Estimates, from a fitted model

Table. ML-estimated heat conductivity [W/(m K)].
AgNbS<sub>3</sub> = 1.1
HoMo0.3Te0.7O4Cl = 2.0
Cu<sub>3</sub>NbS<sub>3.95</sub>Se<sub>0.05</sub> = 3.9
BiPrO<sub>3</sub> = 1.3
Zn<sub>0.97</sub>Co<sub>0.03</sub>F<sub>2</sub> = 5.8
Nd2HgSe4 = 0.9
Rb<sub>2</sub>As<sub>2</sub>N = 1.0
Mn<sub>2</sub>Hf<sub>2</sub>O<sub>7</sub> = 3.0
KYW<sub>2</sub>O<sub>7.97</sub>S<sub>0.03</sub> = 3.1
K5.4Cu0.6MnSe4 = 1.3
Ca<sub>1.008</sub>Mg<sub>0.984</sub>Ti<sub>0.0005</sub>Fe<sub>0.0045</sub>Mn<sub>0.003</sub>C<sub>2</sub>O<sub>6</sub> = 5.8
Sc<sub>6</sub>EuPSe<sub>3</sub>S<sub>9</sub> = 1.5
Fe<sub>2</sub>S<sub>3</sub> = 5.1
Pt3(PbSe)2 = 4.1
Pb<sub>2</sub>RbCl<sub>5</sub> = 0.47
Ta<sub>6</sub>Ho<sub>6</sub>La<sub>2</sub>Ba<sub>3</sub>O<sub>30</sub> = 1.1